Surrogate-model predictions

| crystal | symmetry | system | theory | remark | result |
|---|---|---|---|---|---|
| monoclinic HfO2 | P21/c | La on Hf's site next to interstitial Mn | ML-HSE06 | - | binding energy in the neutral charge state 3.25 eV |
| 4H-SiC | P63mc | complex of the Zn-on-C substitution and Mg occupying one Si site at nearest-neighbour separation | estimated HSE06 | shallow levels aren't counted | transition level above valence band (0/-1) 1.31 eV |